* Li8Te3S (I4/mmm), (100) surface, from the bulk band edges: ML-r2SCAN+rVV10 ionization potential (IP) 4.9 eV
* YMo2 (Fd-3m), neutral Va_Y, Y-rich: ML-DFT (r2SCAN) formation energy E_f 3.6 eV
* SrO2GeP (I4mm): ML-DFT (r2SCAN) plasma energy ħω_p 4.0 eV
* ThHf2Se6 (P-31m), (2-1-12)-oriented surface, from the bulk band edges: ML-hybrid DFT (HSE06) ionization potential (IP) 6.2 eV
* Ni2BeAs2 (P21/m), (10-1)-oriented surface: ML-DFT (r2SCAN) γ_surf 0.7 J/m2
* Ca4GeI4 (P21/c), (10-1)-oriented surface, from the bulk band edges: ML-hybrid DFT (HSE06) ionization potential (IP) 3.9 eV
* Sr12InGa6 (Pbam): ML-DFT (r2SCAN) bulk modulus B0 24 GPa
* C7H7BF3KO (Pca21): ML-r2SCAN+rVV10 estimated energy gap 4.1 eV
* Cu2Si (P-62m), (21-31)-oriented surface: an ML model of the study of adsorption in HSE06 (starting from r2SCAN's structures) DFT-HSE06 adsorption energy of atomic hydrogen -0.3 eV
* TiNiCuSn (F-43m), (210) surface: ML-DFT (r2SCAN) ΔE_H* (r2SCAN) -0.7 eV
* monolayer HfSe2 on Ti2CCl2: ML-r2SCAN+rVV10 with HSE06 band edges (remark: this method failed a lab check) n-type Schottky barrier height 0.2 eV
* Ca2LaSc (P4mm), neutral La vacancy, La-rich: ML-DFT (r2SCAN) formation energy E_f 1.3 eV
* HfNb2O7 (I4mm): ML-r2SCAN+rVV10 estimated energy gap 2.1 eV
* β-Al0.5In0.25Ga1.25O3/β-Al1.25In0.5Ga0.25O3 heterostructure (substrate: β-Al0.25Ga1.75O3(010)): an ML model of a dielectric-dependent hybrid+SOC (remark: this method failed a lab check) VBO (β-Al0.5In0.25Ga1.25O3 relative to β-Al1.25In0.5Ga0.25O3) 0.2 eV
* lanthanum sulfide (R-3c), (10-14)-oriented surface: ML-DFT (r2SCAN) ionization potential (IP) 5.4 eV
* film of La2Sb on CdZnTe2(110): ML-DFT (r2SCAN) interface energy E_int -1.4 J/m2